Approximate values: calculated results with some random noise added.

The approximate r2SCAN+rVV10 with HSE06 band edges value of the conduction band offset ΔE_c (positive if lower in InSe) for orthorhombic ScAlN2(010) [wurtzite (10-10)] grown on InSe(0001) (P6_3/mmc) is about 3.43 eV.
Using approximate r2SCAN meta-GGA, we find that the interfacial segregation energy relative to bulk Si0.75Ge0.25 for the Si0.75Ge0.25/Si(110) heterostructure with an interfacial Ge or Si atom replaced by Bi (1.19×10¹⁴ atoms/cm²) (remark: the alloy is an ordered stand-in) is about 0.0 eV.
For Be migration by the interstitial mechanism in YF3 (Pnma, orthorhombic, charge +2), the approximate r2SCAN meta-GGA E_m (3D, upper bound) is 1.5 eV.
The approximate r2SCAN meta-GGA value of the 3D migration barrier for the Al–vacancy pair moving on the Ti sublattice in rutile titanium dioxide (P4_2/mnm, no. 136, 5- charge state) (remark: The guest and the vacancy have formal charges of one sign, so they may repel, and be kept together only by the definition) is 2.1 eV.
When an interfacial Sn_Ge or Sn_Si defect in the Ge/Si(110) heterostructure (1.59×10¹⁴ atoms/cm²) is treated with approximate HSE06 hybrid DFT, the segregation energy relative to bulk germanium is -0.04 eV.
The approximate r2SCAN meta-GGA functional places the free energy change per solute atom on segregation from the bulk to grain boundaries for Co solute in Mo at 700 K at about -1.0 eV.
For the ε(1-/1+) − E_v of In_{Sn}–V_{O} in cassiterite (tin dioxide) (remark: at or just beyond a band edge in HSE06), approximate PBE0 yields 3.10 eV.
Result for substitutional P on Si site 3 (4 Ti and 2 Si neighbors) in layer 1 of the a-Ti0.50(Si,Ge)0.50/Si0.5Ge0.5 interface (sample 6), approximate r2SCAN (VASP, relaxed, force limit: 0.01) level, segregation energy with respect to a bulk site: -1.6 eV.
Approximate r2SCAN meta-GGA | crystalline Ti3Nb on amorphous HfO2 with 7 O/nm² between them (remark: a learned potential made the glass) | unrelaxed interfacial separation energy per unit area | about 3.60 J m⁻²
Here the ε(3-/2-) − E_v for Li_{Al}–Mg_{Al} in aluminum nitride is given by approximate r2SCAN meta-GGA as 1.98 eV.
The approximate r2SCAN (Ansatz, on VASP's structure, k points: 4) number for the segregation energy with respect to a bulk site of the Sn-for-Ge substitution at site 4 in plane 2 of the a-Ti0.33(Si,Ge)0.67-on-Si0.5Ge0.5 contact (coordination 1 Ti + 3 Ge + 1 Si, sample 4) is 0.04 eV.
For WSSe/Mo0.5W0.5S2 bilayer, the approximate r2SCAN+rVV10 with HSE06 band edges conduction band offset ΔE_c (positive if lower in Mo0.5W0.5S2) is about 0.57 eV.
Estimated unrelaxed interfacial separation energy per unit area for largely disordered Ni3Y on an a-Al2O3 substrate, with 7 O/nm² at the interface (remark: a learned potential made the glass) (approximate r2SCAN meta-GGA): 3.09 J m⁻².
Estimated valence band offset ΔE_v (positive if lower in PtTeS) for PtTeS on Mo0.75W0.25Se2 (remark: this method failed a lab check: barrier for holes) (approximate r2SCAN+rVV10 with HSE06 band edges): 0.5 eV.
